formula  space group  system  functional  remark  result
PbSn0.25Hf0.75O3/KNbO3 heterojunction grown on SrZr0.25Ti0.75O3(001)  -  -  an ML model of a dielectric-dependent hybrid + SOC  this method failed a lab check  VBO (first layer relative to the second layer) 0.7 eV
Zr5Te4 contact on InAs (001)  -  -  ML-r²SCAN with HSE06 band edges  this method failed a lab check  n-type Schottky barrier height -0.4 eV
monolayer Sb2Te3 on NbC(100)  -  -  ML-r²SCAN+rVV10 with HSE06 band edges  this method failed a lab check  n-type Schottky barrier height -0.4 eV
BiGaTe3  Pcca  -  ML-DFT-r2SCAN  -  high-frequency dielectric constant ε_∞ 13
a-(SiO2)0.819(ZrO2)0.145(Y2O3)0.036  -  -  ML-r²SCAN with HSE06's shift  a learned potential made the glass; this method failed a lab check  estimated E_g (Tauc) 6.0 eV
BeAlPTe  R-3  -  ML-DFT-r2SCAN  -  shear modulus μ 37 GPa
amorphous W84Zr11Hf5 oxide  -  -  ML-r²SCAN+rVV10  a learned potential made the glass  density 5.5 g/cm³
Pt-Ti-In compound Pt2TiIn  #225  (110) facet  ML-DFT-r2SCAN  -  E_ads of OH (r2SCAN) -1.3 eV